Properties predicted by machine learning for known or invented materials (not simulated directly):

[ML-DFT-r2SCAN] Fe2Nb2MnO10 (No. 1): integrated molar absorption coefficient of the strongest IR band = 2753 km/mol